Compound	Symmetry	Case	Method	Remark	Result
Ca3GaN3	C2/m	-	ML-r2SCAN	-	elastic stiffness C12 58 GPa
ordered Mg0.5Zn0.5Se	Pmn21	at 300 K	ML-r2SCAN	-	median phonon group velocity (heat-carrying modes) 2.13 km s⁻¹
InAs/In0.9375Ga0.0625P on In0.75Al0.25As(001)	-	-	ML-HSE06 + SOC	-	predicted E_g(In0.9375Ga0.0625P) 1.18 eV
ordered Ba0.8Sr0.2SnO3	P4/mmm	-	ML-r2SCAN	-	dE_g/dP 78 meV/GPa
ZnIn2Ga2	P4/mbm	-	ML-r2SCAN	-	cohesive energy with SOC 2.19 eV per atom
La4Y5SnTe10	C2/m	-	ML-r2SCAN+rVV10	-	K/G 2.02
PdCuZnAl	P4mm	-	ML-r2SCAN	-	phonon free energy at 100 K 27.9 meV per atom
Ga2Te3	I-42d	-	ML-r2SCAN	-	ρ 5.35 g/cm³
KDy(SnO3)2	C2/c	-	ML-r2SCAN	-	average ħω_LO 55.7 meV
amorphous Te46Se40Ge14	-	-	ML-r2SCAN+rVV10	a learned potential made the glass	mean bond length ⟨d⟩ 2.567 angstrom
Nb(100) (Im-3m) on top of BaMg2Bi2(0001) (P-3m1)	-	-	ML-r2SCAN+rVV10 with HSE06 band edges	this method failed a lab check	hole Schottky barrier 0.41 eV
La2CoSn3Ge4	P-4m2	-	ML-r2SCAN	-	transverse contraction ratio 0.366
K2PdPt3Al4	P-4m2	-	ML-r2SCAN	-	localized surface plasmon resonance quality factor −ε_1/ε_2 at 633 nm 0.98
Li3CaOsN3	R-3	-	ML-r2SCAN shifted to the HSE06 gap	-	optical absorption edge at 1 μm⁻¹ (direct transitions only) 1.27 eV
C8H18Cl3O5Lu	P-1	-	ML-r2SCAN+rVV10 shifted to the HSE06 gap	-	Δn(589 nm) 0.045
Sr2GaAlSe5	Cmc21	Cl substituting for Se (ClSe)	ML-r2SCAN+rVV10 with HSE06 band edges	further charges may be stable	E_CBM - E(1-/0) 0.05 eV
TiTa14W	Cmmm	-	ML-r2SCAN	-	elastic stiffness C66 64.6 GPa
FeC4AsH12Br4	F-43m	-	ML-r2SCAN+rVV10	-	predicted change in band gap per unit volumetric strain 1.47 eV
Sr2Ca4In3Ni12Sb9	P1	-	ML-r2SCAN	-	ρ 6.87 g/cm³
In2CuSn2Ir2Au	Cmc21	-	ML-r2SCAN	-	localized surface plasmon resonance quality factor −ε_1/ε_2 at 633 nm 0.15
interface between La(111) and ZrSiO4(100)	-	-	ML-r2SCAN+rVV10	-	interfacial spacing d 1.90 angstrom
K2Na2CeS4	C2/m	-	ML-r2SCAN+rVV10	-	density-of-states mass of conduction electrons 36 m_0
La2Rh2Hg	P4/mbm	-	ML-r2SCAN	-	elastic stiffness C66 25.6 GPa
Nb3Al4Ge2Si2	Immm	-	ML-r2SCAN	-	DOS at the Fermi level 0.308 per eV per atom
Ga3SbTe2	P-3m1	-	ML-r2SCAN	-	magnetization M 0.000 μB/atom
Mg5Cu2As4	P-4m2	-	ML-r2SCAN	-	magnetization M 0.000 μB/atom
Mg2Sr6Pt	C2/m	-	ML-r2SCAN	-	intensity reflection coefficient at 633 nm 68.2 %
Co3GePb2	Pm-3n	-	ML-r2SCAN	-	magnitude of the spin polarisation P at the Fermi energy 8.8 %
TiBe12Cu7Pt4	P21	-	ML-r2SCAN	-	Fermi-level density of states 0.277 per eV per atom
BaNiF6(11-20) (R-3m)/LaSb5O12(10-11) (R-3m)	-	-	ML-r2SCAN+rVV10 with HSE06 band edges	-	conduction-band offset (BaNiF6 minus LaSb5O12) -3.01 eV
RbHf2CuSe4	P-42m	-	ML-r2SCAN+rVV10	-	Weiss temperature 42 K
ScAs(111) surface	Fm-3m	-	ML-r2SCAN+rVV10	-	direction-averaged surface stress (tensile positive) -0.87 N/m